Machine-learning estimates, not calculations

* cubic Ta3Al2C(100) on orthorhombic Mo2C(111): surrogate r²SCAN+rVV10 work of separation (WoS) 5.04 J m⁻²
* hexagonal Mo2GaC(0001) on cubic LaPt2(110): surrogate r²SCAN+rVV10 work of separation (WoS) 3.78 J m⁻²
* P4/nmm CaHI(001) on Fddd SrN6(011): surrogate r²SCAN+rVV10 work of separation (WoS) 0.2 J m⁻²
* R-3c CaCO3(10-11) on Cmcm CsCuO(010): surrogate r²SCAN+rVV10 work of separation (WoS) 0.83 J m⁻²
* face-centered cubic Rh(100) on orthorhombic perovskite LaCrO3(001): surrogate r²SCAN+rVV10 (remark: this method failed a lab check: work of separation) work of separation (WoS) 2.03 J m⁻²
* tetragonal Cr5B3(112) on rhombohedral KLaO2(0001): surrogate r²SCAN+rVV10 (remark: this method failed a lab check: work of separation) work of separation (WoS) 0.89 J m⁻²
* cubic ZnTe(110) on rhombohedral CuInO2(01-12): surrogate r²SCAN+rVV10 work of separation (WoS) 0.83 J m⁻²
* cubic ScAs(100) on hexagonal MoN(10-10): surrogate r²SCAN+rVV10 work of separation (WoS) 2.05 J m⁻²
* I4/mmm MoSi2(001) on P-31m PbSb2O6(11-20): surrogate r²SCAN+rVV10 (remark: this method failed a lab check: work of separation) work of separation (WoS) 2.66 J m⁻²
* P63/mmc Ru2B3(10-10) on Fm-3m Ag(110): surrogate r²SCAN+rVV10 work of separation (WoS) 2.7 J m⁻²
* cubic MgAu(100) on orthorhombic K2SO4(001): surrogate r²SCAN+rVV10 (remark: this method failed a lab check: work of separation) work of separation (WoS) 0.26 J m⁻²
* fcc Cu(110) on tetragonal Bi2O2Se(112): surrogate r²SCAN+rVV10 (remark: this method failed a lab check: work of separation) work of separation (WoS) 1.32 J m⁻²
* cubic YSe(100) on rhombohedral MoB2(01-12): surrogate r²SCAN+rVV10 work of separation (WoS) 2.2 J m⁻²
* Ni2Si(210) covered by RuAl(110): surrogate r²SCAN+rVV10 (remark: this method has passed no lab check, and failed one on pairs that react) interfacial cleavage energy 4.13 J m⁻²
* Im-3m K(100) on I-42d ZnGeP2(100): surrogate r²SCAN+rVV10 (remark: this method failed a lab check: work of separation) work of separation (WoS) 1.17 J m⁻²
* triclinic Fe3Al2Si3(001) on trigonal La2O3(0001): surrogate r²SCAN+rVV10 work of separation (WoS) 1.55 J m⁻²
* tetragonal NbAs(103) on AlB2-type YbSi2(11-21): surrogate r²SCAN+rVV10 work of separation (WoS) 1.68 J m⁻²
* α-Ta(110) on tetragonal Ba4Sb2O(001): surrogate r²SCAN+rVV10 (remark: this method failed a lab check: work of separation) work of separation (WoS) 1.35 J m⁻²
* orthorhombic NiSi(001) on cubic TaN(100): surrogate r²SCAN+rVV10 work of separation (WoS) 2.31 J m⁻²
* rhombohedral GeTe(11-20) on orthorhombic Y3TaO7(100): surrogate r²SCAN+rVV10 work of separation (WoS) 0.73 J m⁻²
* orthorhombic SnS(100) on orthorhombic Cs2S3(110): surrogate r²SCAN+rVV10 work of separation (WoS) 0.25 J m⁻²
* hexagonal CaAgP(0001) on rhombohedral KPrS2(0001): surrogate r²SCAN+rVV10 work of separation (WoS) 0.8 J m⁻²
* Fm-3m Al(111) on R-3c CaCO3(0001): surrogate r²SCAN+rVV10 (remark: this method failed a lab check: work of separation) work of separation (WoS) 0.5 J m⁻²
* cubic Fe4N(111) on rhombohedral CaMgC2O6(10-14): surrogate r²SCAN+rVV10 (remark: this method failed a lab check: work of separation) work of separation (WoS) 0.82 J m⁻²
* TaSi2(0001) covered by Cr(110): surrogate r²SCAN+rVV10 (remark: this method has passed no lab check, and failed one on pairs that react) interfacial cleavage energy 4.59 J m⁻²
* Pm-3m LaPb3(110) on P21/m TiS3(001): surrogate r²SCAN+rVV10 (remark: this method failed a lab check: work of separation) work of separation (WoS) 1.16 J m⁻²
* hexagonal Cr2AlC(0001) on rhombohedral perovskite LaCuO3(11-20): surrogate r²SCAN+rVV10 work of separation (WoS) 4.81 J m⁻²
* orthorhombic CuTe(001) on rhombohedral Al2O3(0001): surrogate r²SCAN+rVV10 (remark: this method failed a lab check: work of separation) work of separation (WoS) 0.35 J m⁻²
* CsCl-type ErMg(111) on body-centered cubic Mo(111): surrogate r²SCAN+rVV10 work of separation (WoS) 3.59 J m⁻²
* Pm-3n Cr3Si(110) on I-42d CuInS2(110): surrogate r²SCAN+rVV10 (remark: this method failed a lab check: work of separation) work of separation (WoS) 2.89 J m⁻²
* cubic PbSe(110) on cubic HfPdSn(100): surrogate r²SCAN+rVV10 work of separation (WoS) 1.41 J m⁻²
* hexagonal Ho(10-10) on tetragonal CuAu(110): surrogate r²SCAN+rVV10 work of separation (WoS) 3.33 J m⁻²